According to ML-r²SCAN, Ca₂AgZn₂As₃ (P6₃/mmc) has a bulk modulus of 63 GPa.